{"compound": "amorphous Ta₁₄.₉P₆.₈Zr₆.₈Ge₁.₂O₇₀.₃", "method": "ML-r²SCAN+rVV10", "remark": "a learned potential made the glass", "material density [g/cm3]": 5.71}